Formula	Space group	Theory	Optical birefringence
Y3Sn2BiTe8	C2/m	ML-r2SCAN, of the electrons alone, at long wavelengths	0.323